These notes report only estimates from a machine-learned model of what the named methods would give, not calculations or measurements. Some random noise has been added.

The estimated HSE06 number for the stepwise interstitial binding energy of the dopant-decorated vacancy ZnV in silicon with interstitial Cu attached (remark: all defects neutral) is 3.0 eV.
The pairing energy (isolated neutral defects minus neutral pair, positive if bound) obtained with estimated HSE06 for the Ag_i defect adjacent to one H atom in an interstitial position in zinc-blende GaP is about 1.32 eV.
Within estimated HSE06, the pair binding strength (energy by which the neutral pair lies below its separate neutral constituents) for the C-on-Ge substitution immediately neighbouring one S atom in an interstitial position in Ge comes to 1.1 eV.
We consider substitutional Be at the plane of contact between HfN (rock salt) and Si(111) (remark: an idealized interface), for which the estimated r2SCAN interfacial segregation energy (energy at the preferred interface site, taking the semiconductor interior as zero) is about -1.5 eV.
Our estimated r2SCAN estimate of the film-substrate work of separation (including relaxation, with the impurity remaining on the surface where it is more stable) for the Sn(100)/V-ended cubic perovskite-type SrVO3(001) interface after the addition of P at a coverage of 1.25 ML (remark: not checked against measurements) is 0.5 J/m2.
For the Ga/Si(111) interface with S at a site normally held by Si (remark: an idealized interface), we find the estimated r2SCAN dopant segregation energy to be -1.6 eV.
At the estimated r2SCAN level, the interface segregation energy (referenced to the dopant inside the semiconductor, negative if the best interface site attracts it) for a substitutional Be atom at the Hf (hcp)/Si(001) interface (remark: an idealized interface) is -2.32 eV.
